Learned estimates of DFT results (not first-principles results)

With ML-DFT (r2SCAN), we obtain for Ti11ZrLa24O60 in Pm an estimated VBM–CBM gap of 3.88 eV. Calculations on BiTiZr2 in P4/mmm with ML-rev-vdW-DF2 yield an estimated VBM–CBM gap of 0.00 eV. Calculations on a TaNi2Ga contact to ZnO(0001) with ML-r²SCAN with HSE06 band edges (remark: this method failed a lab check) yield a Schottky barrier Φn of -0.74 eV. With ML-DFT (r2SCAN), we obtain for Co2RhPt3 in Cmmm an intraband plasma frequency of 5.51 eV.